{"formula": "neodymium orthoborate (011) (Pnma) grown on zirconia (101) (P4_2/mnm), lattice match 2", "xc": "ML-r²SCAN+rVV10 with HSE06 band edges", "remark": "4f levels left out", "valence band offset ΔEv (positive if lower in ZrO2) [eV]": 0.12}
{"formula": "Hf5Si3", "sg": "I4/mcm", "xc": "ML-DFT (r2SCAN)", "ρ(300 K) [micro-ohm cm]": 67}
{"formula": "MgLaSbS", "sg": "R3m", "xc": "ML-r²SCAN+rVV10", "hole effective mass mp* [m0]": 0.57}
{"formula": "Na8AcTiSbO10", "sg": "P-1", "xc": "ML-DFT (r2SCAN)", "conduction-band effective mass [m0]": 0.52}
{"formula": "RbCuF4", "sg": "P2_1/c", "xc": "ML-DFT (r2SCAN)", "rigidity modulus [GPa]": 13.4}
{"formula": "Ag16Mg7SnO32", "sg": "I-4", "xc": "ML-hybrid DFT (HSE06)", "predicted bandgap [eV]": 1.21}
{"formula": "RbNa2Ta3O15", "sg": "R-3", "xc": "ML-r²SCANh", "static dielectric constant": 11.6}
{"formula": "CeVCl6", "sg": "C2/m", "xc": "ML-r²SCAN+U+rVV10", "hole effective mass mp* [m0]": 9.4}
{"formula": "monolayer antimony telluride contacted by zirconium silicon telluride", "xc": "ML-r²SCAN+rVV10", "Wad (unrelaxed) [J m⁻²]": 0.28}
{"formula": "tripotassium antimonide", "sg": "Fm-3m", "case": "strontium substitutional on potassium, in the growth regime where the defect forms most readily", "xc": "ML-r²SCAN+rVV10 with HSE06 band edges", "remark": "further charges may be stable", "defect formation enthalpy with the Fermi energy at midgap [eV]": -0.20}
{"formula": "amorphous Mo77B17La6", "xc": "ML-DFT (r2SCAN)", "remark": "a learned potential made the glass", "density [g/cm³]": 9.03}
{"formula": "ordered Sr1.5Ca0.5Hf0.5Ti0.5SnO6", "sg": "P-1", "xc": "ML-DFT (r2SCAN)", "hole effective mass mp* [m0]": 2.89}
{"formula": "amorphous aluminum silicon boron sodium oxide (Al0.32Si0.32B0.19Na0.17O1.49)", "xc": "ML-r²SCAN+rVV10", "remark": "a learned potential made the glass", "Young's modulus E [GPa]": 61}
{"formula": "strontium hydride bromide (001) (P4/nmm)/lanthanum oxybromide (001) (P4/nmm)", "xc": "ML-r²SCAN+rVV10", "remark": "this method failed a lab check", "work of interfacial separation [J m⁻²]": 0.36}
{"formula": "NaBiAs2O7", "sg": "C2", "xc": "ML-DFT (r2SCAN)", "hole effective mass mp* [m0]": 1.77}
{"formula": "Fe6As2O", "sg": "C2/m", "xc": "ML-DFT (r2SCAN)", "rigidity modulus [GPa]": 43.4}
{"formula": "(001)-oriented K3TlCl6 surface", "sg": "P2_1/c", "xc": "ML-r²SCAN+rVV10", "specific surface energy [J m⁻²]": 0.26}
{"formula": "LaSc12In3Ag3C15", "sg": "Pm", "xc": "ML-DFT (r2SCAN)", "ΔEf [eV/atom]": -0.50}
{"formula": "Hf4AlSi", "sg": "P4/mcc", "xc": "ML-DFT (r2SCAN)", "ΔEf [eV/atom]": -0.54}
{"formula": "Cr2InSiS4", "sg": "I-4", "case": "chromium vacancy defect", "xc": "ML-r²SCAN with HSE06 band edges", "remark": "further charges may be stable", "E(-1/0) - E_VBM [eV]": 0.63}
{"formula": "Cu6Ge3O2", "sg": "C2/m", "case": "oxygen interstitial migration, path: the easiest", "xc": "ML-r²SCAN on a learned potential's paths", "diffusion barrier [eV]": 0.71}
{"formula": "gold", "case": "Pd in dilute solid solution", "xc": "ML-DFT (r2SCAN)", "dissolution energy from the elemental solute [eV]": -0.25}
{"formula": "Hf7Ti2O9", "sg": "P-62m", "xc": "ML-r²SCAN+U", "remark": "without LO-TO splitting", "highest optical phonon frequency at Γ [cm⁻¹]": 608}
{"formula": "CuCdGaS3", "sg": "Cc", "xc": "ML-hybrid DFT (HSE06)", "predicted bandgap [eV]": 1.69}
{"formula": "amorphous Ni oxynitride with 43% N", "xc": "ML-r²SCAN+rVV10", "remark": "a learned potential made the glass", "density [g/cm³]": 6.04}
{"formula": "Al6NiMo2O16", "sg": "P-1", "xc": "ML-hybrid DFT (HSE06)", "predicted bandgap [eV]": 2.68}
{"formula": "copper oxoselenite", "sg": "Cc", "xc": "ML-DFT (r2SCAN)", "predicted bandgap [eV]": 0.97}
{"formula": "iron (110)/polar orthorhombic hafnia-type hafnium oxide (110) stack", "xc": "ML-r²SCAN+rVV10", "remark": "this method failed a lab check", "work of separation (WoS) [J m⁻²]": 2.01}
{"formula": "CdHgO (Cd fraction 0.3125)/AlGaN (Al fraction 0.5) heterostructure (substrate: ZnO(10−10))", "xc": "ML-HSE06 + spin-orbit coupling", "remark": "this method failed a lab check", "conduction band offset ΔEc (positive if lower in Cd0.3125Hg0.6875O) [eV]": 1.58}
{"formula": "yttrium fluoride (010) (Pnma) covered by ruthenium (0001) (P6_3/mmc)", "xc": "ML-r²SCAN+rVV10 with HSE06 band edges", "remark": "this method failed a lab check", "n-type Schottky barrier [eV]": 3.78}
{"formula": "ZnInGaSe2S2", "sg": "C2", "xc": "ML-hybrid DFT (HSE06)", "high-frequency dielectric constant ε∞": 5.84}
{"formula": "Nd10S19", "sg": "P4_2/n", "case": "fluorine substitutional on sulfur", "xc": "ML-r²SCAN with HSE06 band edges", "remark": "further charges may be stable; 4f levels left out", "E(0/+1) - E_VBM [eV]": 1.18}